Formula, Symmetry, Method, Resistivity ρ at 300 K [uOhm cm]
hexagonal B₈La₃Mo₃NdNi₉, "P6₄22, No. 181", ML-DFT-r2SCAN, 81
cubic LaPd₆Tb, "Fm-3m, No. 225", ML-DFT-r2SCAN, 8
tetragonal ErZn₁₂, "I4/mmm, No. 139", ML-DFT-r2SCAN, 10
rhombohedral Co₂CrCu₃Te₈, "R-3m, No. 166", ML-DFT-r2SCAN, 61
orthorhombic Ba₂HfO₃, "Immm, No. 71", ML-PBEsol+SOC, 40
trigonal B₂C₂Sc, "P-3m1, No. 164", ML-DFT-r2SCAN, 12
SrLaSi2Pd2Au2, Cm, ML-DFT-r2SCAN, 35
tetragonal In₂Mg₆Rh₉Sc₆Zn, "I-4m2, No. 119", ML-DFT-r2SCAN, 18
tetragonal CoMg₅Rh₂Sc₅, "I4/mmm, No. 139", ML-DFT-PBEsol, 25
tetragonal NaPb₁₂, "I4/mmm, No. 139", ML-DFT-r2SCAN, 78
tetragonal CuGa₆Ge₉W₁₅, "I4/mcm, No. 140", ML-DFT-r2SCAN, 78
orthorhombic Au₂LaRh₄, "Pnma, No. 62", ML-DFT-PBEsol, 62
cubic AsSb₂Sn₂, "Pm-3m, No. 221", ML-PBEsol+SOC, 13
orthorhombic CrFe₅N₅Ti₃, "Imm2, No. 44", ML-DFT-r2SCAN, 63
hexagonal Ba₂CSn₃, "P-62m, No. 189", ML-DFT-r2SCAN, 50
LiTa2B6, P6/mmm, ML-DFT-r2SCAN, 12
orthorhombic CuHf₂Si₄, "Cmcm, No. 63", ML-DFT-r2SCAN, 24
orthorhombic C₂TeY₄, "Cmcm, No. 63", ML-DFT-r2SCAN, 106
rhombohedral B₄BeN₄Sc₅, "R-3m, No. 166", ML-DFT-PBEsol, 18
orthorhombic AgInMg₂, "Pmm2, No. 25", ML-DFT-r2SCAN, 9
rhombohedral Ag₃Ge₆In₁₃Sr₄Y₄, "R3, No. 146", ML-DFT-r2SCAN, 75
cubic PV₃, "Pm-3n, No. 223", ML-PBEsol+SOC, 59
hexagonal B₂Ir₃Tb, "P6/mmm, No. 191", ML-DFT-r2SCAN, 49
cubic Sc₂Tb, "Fd-3m, No. 227", ML-DFT-PBEsol, 107